Ga$_{6}$InLa in Pmm2 was studied in ML-DFT-r2SCAN, where its stiffness coefficient c$_{12}$ equals 44 GPa.
Within ML-DFT-r2SCAN, AlV$_{5}$S$_{2}$ in Immm is found to have a stiffness coefficient c$_{12}$ of 89 GPa.
Within ML-DFT-r2SCAN, PtCa2Sn4 in C2/m is found to have a stiffness coefficient c$_{12}$ of 38 GPa.
Within ML-DFT-r2SCAN, AuPtLa$_{2}$ in Fm-3m is found to have a stiffness coefficient c$_{12}$ of 68 GPa.
VCo8Al7 in Pm-3m was studied in ML-DFT-r2SCAN, where its stiffness coefficient c$_{12}$ equals 120 GPa.
Within ML-DFT-r2SCAN, Pd$_{4}$Ta$_{3}$ in I4/mmm is found to have a stiffness coefficient c$_{12}$ of 205 GPa.
Within ML-DFT-r2SCAN, GaZn$_{4}$Ba$_{5}$ in I222 is found to have a stiffness coefficient c$_{12}$ of 12 GPa.
ordered Bi$_{2}$S$_{1.5}$Se$_{1.5}$ in R3m was studied in ML-r2SCAN+rVV10, where its stiffness coefficient c$_{12}$ equals 29 GPa.
Within ML-r2SCAN+rVV10, C5H5BrCdN3O2 in P21/c is found to have a stiffness coefficient c$_{12}$ of 14 GPa.
Sc$_{6}$TeO$_{12}$ in R-3 was studied in ML-DFT-r2SCAN, where its stiffness coefficient c$_{12}$ equals 136 GPa.
GaNi3 in P4/nmm was studied in ML-DFT-r2SCAN, where its stiffness coefficient c$_{12}$ equals 157 GPa.
Pt$_{2}$InHf$_{3}$La$_{3}$ in P-62m was studied in ML-DFT-r2SCAN, where its stiffness coefficient c$_{12}$ equals 64 GPa.
TmAg2In in Fm-3m was studied in ML-DFT-r2SCAN, where its stiffness coefficient c$_{12}$ equals 83 GPa.
W$_{3}$La$_{2}$O$_{12}$ in C2/c was studied in ML-DFT-r2SCAN, where its stiffness coefficient c$_{12}$ equals 46 GPa.
Within ML-DFT-r2SCAN, Mg$_{3}$CaSr$_{4}$ in Pmmm is found to have a stiffness coefficient c$_{12}$ of 14 GPa.
Cd$_{3}$AsI$_{2}$Cl in Pm was studied in ML-r2SCAN+rVV10, where its stiffness coefficient c$_{12}$ equals 13 GPa.
CdAg$_{2}$Ge$_{2}$S$_{6}$ in Cc was studied in ML-DFT-r2SCAN, where its stiffness coefficient c$_{12}$ equals 30 GPa.
SrMgPtGa2 in I-4m2 was studied in ML-DFT-r2SCAN, where its stiffness coefficient c$_{12}$ equals 41 GPa.
Ga$_{3}$AsOSe$_{2}$ in Cm was studied in ML-r2SCAN+rVV10 and r2SCAN, where its stiffness coefficient c$_{12}$ equals 22 GPa.
Within ML-r2SCAN+rVV10, Sr3SbP in P21/c is found to have a stiffness coefficient c$_{12}$ of 24 GPa.
Within ML-r2SCAN+rVV10, AlYCdTeSe$_{3}$ in P1 is found to have a stiffness coefficient c$_{12}$ of 28 GPa.
Within ML-DFT-r2SCAN, TiZnGeMn in Pmmm is found to have a stiffness coefficient c$_{12}$ of 73 GPa.
ZnAu$_{4}$Ag in C2/m was studied in ML-DFT-r2SCAN, where its stiffness coefficient c$_{12}$ equals 131 GPa.
Within ML-DFT-r2SCAN, Cu$_{2}$BS$_{3}$ in Cmc2$_{1}$ is found to have a stiffness coefficient c$_{12}$ of 78 GPa.
Within ML-DFT-r2SCAN, La3Ag4Al4 in Immm is found to have a stiffness coefficient c$_{12}$ of 52 GPa.
Pt$_{3}$NiY$_{4}$ in Pmm2 was studied in ML-DFT-r2SCAN, where its stiffness coefficient c$_{12}$ equals 92 GPa.
Within ML-DFT-r2SCAN, ordered HfAl$_{0.5}$In$_{1.5}$ in Amm2 is found to have a stiffness coefficient c$_{12}$ of 69 GPa.
In$_{4}$Ta$_{3}$Sc$_{2}$ in Pnma was studied in ML-DFT-r2SCAN, where its stiffness coefficient c$_{12}$ equals 81 GPa.
Within ML-DFT-r2SCAN, Ga$_{5}$RuSc$_{6}$ in Cmmm is found to have a stiffness coefficient c$_{12}$ of 24 GPa.
BiTiAcO$_{5}$ in P2$_{1}$/c was studied in ML-DFT-r2SCAN, where its stiffness coefficient c$_{12}$ equals 41 GPa.
Within ML-DFT-r2SCAN, ZnIn2O4 in Fd-3m is found to have a stiffness coefficient c$_{12}$ of 126 GPa.
Within ML-DFT-r2SCAN, FePa$_{3}$MgC$_{4}$N$_{2}$ in I4mm is found to have a stiffness coefficient c$_{12}$ of 129 GPa.